Estimated by a model fitted to DFT

When one Cu atom in an interstitial position and the F_i defect side by side in monoclinic HfO2 is calculated with ML-predicted HSE06 (remark: shallow levels aren't counted), the (+1/0) level measured from the valence band maximum is 2.62 eV.